## TaMnNb$_3$Fe$_3$ intermetallic (space group P2$_1$/m), (1 1 -1) slab
ML-r2SCAN meta-GGA results
E$_{surf}$: 2.6 J/m2

## tribarium silicate (space group P-43m)
ML-HSE06 hybrid DFT results
high-frequency relative permittivity: 3.2

## calcium manganese arsenide (Ca$_2$MnAs$_2$) (space group Cmc2$_1$), carbon dopant on an arsenic site (C$_{As}$)
ML-HSE06 hybrid DFT results
remark: further charges may be stable
(+/0) defect level above the top of the valence band: 0.0 eV

## R-3m RbPrSe2(10-11) on I-42d ZnCN2(110)
ML-r2SCAN+rVV10 with HSE06 band edges results
remark: 4f levels left out
barrier height for holes going from the film to the substrate: 1.3 eV

## Ag(001) on NaTaO3(001) (orthorhombic perovskite structure)
ML-r2SCAN+rVV10 with HSE06 band edges results
n-type barrier height: 0.2 eV

## RbDy13Hf6SnS35 (space group C2)
ML-r2SCAN+rVV10 results
enthalpy of formation: -2.1 eV atom⁻¹

## TmPd2Si2 (space group I4/mmm)
ML-r2SCAN meta-GGA results
plasma frequency ω$_p$: 5.5 eV

## Hf$_{0.7}$Ba$_{0.3}$O$_{1.7}$/4H-SiC interface
ML-r2SCAN with hybrid band edges results
remark: a learned potential made the glass; this method failed a lab check
conduction band discontinuity (barrier for electrons): 0.6 eV

## amorphous Ga53La47 oxide
ML-r2SCAN meta-GGA results
remark: a learned potential made the glass
estimated E$_g$ (with band tails): 3.7 eV

## crystalline W$_3$Tc electrode on Al$_2$O$_3$, with 4.5 O/nm² at the interface
ML-r2SCAN meta-GGA results
remark: a learned potential made the glass
W$_{sep}$ (unrelaxed): 2.0 J/m2

## YSb3Te6 (space group R3m), neutral Te vacancy, Te-rich
ML-r2SCAN meta-GGA results
ΔE$_f$: 1.7 eV

## nickel tin selenide (Ni$_5$SnSe$_2$) (space group I4/mmm)
ML-HSE06 hybrid DFT results
estimated E$_{gap}$: 0.0 eV

## HfAu electrode on ZrO$_2$
ML-r2SCAN meta-GGA results
remark: a learned potential made the glass; this method failed a lab check
metal gate effective work function: 3.7 eV

## BSiO$_x$N$_y$ glass (B:Si = 54:46, O:N = 93:7)
ML-r2SCAN meta-GGA results
remark: a learned potential made the glass
static dielectric constant: 3.7

## Ti$_2$Mo$_4$CoAl intermetallic (space group R-3m), (11-20) slab
ML-r2SCAN meta-GGA results
work function: 4.5 eV

## junction between Ge and In$_{0.125}$Al$_{0.125}$Ga$_{0.75}$As, (110) orientation, at the in-plane lattice constant of MgS$_{0.9375}$Se$_{0.0625}$
ML-HSE06 + SOC results
remark: this method failed a lab check
barrier height for holes going from the first layer to the second layer: 0.6 eV

## CuPd(110)/Mg-terminated KMgF$_3$(001) stack
ML-r2SCAN+rVV10 with HSE06 band edges results
n-type barrier height: 4.9 eV

## C2/c Cu6Sn5(100) on Cmcm CaSO4(001)
ML-r2SCAN+rVV10 with HSE06 band edges results
remark: this method failed a lab check
n-type barrier height: 3.9 eV

## amorphous SiO$_2$/HfO$_2$ stack with an oxide layer whose cations are 75% indium and 25% scandium
ML-r2SCAN meta-GGA results
remark: a learned potential made the glass; this method failed a lab check; the HfO2 is largely crystalline
change in threshold voltage: -0.14 V

## I4/mmm Ba$_2$ZrO$_4$(110) on a Fm-3m K$_2$S(110) substrate, lattice match 2
ML-r2SCAN+rVV10 results
remark: this method failed a lab check
W$_{sep}$: 0.7 J/m2

## (01-12)-oriented PtSiBi surface (space group R-3m)
ML-r2SCAN meta-GGA results
work function: 4.4 eV

## scandium tungsten oxide (Sc$_2$WO$_6$) (space group P2/c), scandium interstitial (Sc$_{i}$), under the most favorable growth conditions for the defect
ML-r2SCAN with HSE06 band edges results
remark: further charges may be stable
E$_{form}$ (E$_F$ at midgap): 0.0 eV

## P-3m1 HfSe$_2$(0001) on a Pnma PtSi(100) substrate
ML-r2SCAN+rVV10 results
remark: this method failed a lab check
W$_{sep}$: 0.7 J/m2

## Ga16RhFe7O32 (space group Cm)
ML-r2SCAN meta-GGA results
estimated E$_{gap}$: 0.3 eV

## CePMg (space group Pnma)
ML-r2SCAN meta-GGA results
enthalpy of formation: -1.1 eV atom⁻¹

## strontium mercury selenide (Sr$_3$HgSe$_4$) (space group Pm-3m)
ML-r2SCAN+rVV10 results
G-modulus: 26 GPa

## junction between La$_x$Bi$_{1-x}$ScO$_3$ (x = 0.5) and YSc$_x$Lu$_{1-x}$O$_3$ (x = 0.5), (001) orientation, at the in-plane lattice constant of SrTiO$_3$
an ML model of a dielectric-dependent hybrid + SOC results
remark: this method failed a lab check
barrier height for electrons going from the first layer to the second layer: 2.5 eV

## MoB contact on GaN(10-10)
ML-r2SCAN with HSE06 band edges results
remark: this method failed a lab check
n-type barrier height: 0.9 eV

## AuGa$_{17}$Sb$_6$S$_{36}$ (space group Pm)
an ML model of an optimally tuned hybrid with spin-orbit coupling results
estimated E$_{gap}$: 2.4 eV

## (10-10)-oriented RaGe$_4$O$_9$ surface (space group P321)
ML-r2SCAN meta-GGA results
E$_{surf}$: 1.2 J/m2

## Ga$_{0.11}$Ge$_{0.2}$Se$_{0.51}$S$_{0.18}$ glass
ML-r2SCAN+D3 results
remark: a learned potential made the glass
formation energy: -0.3 eV atom⁻¹

## strontium platinum gallium nitride (Sr$_2$PtGaN) (space group Cmc2$_1$)
ML-r2SCAN meta-GGA results
bulk modulus K: 60 GPa